Surrogate-model predictions

At the ML-estimated HSE06 level, Ga on Ge's site next to interstitial Fe in diamond-cubic Ge (space group Fd-3m) shows a binding energy of the neutral pair of 0.95 eV.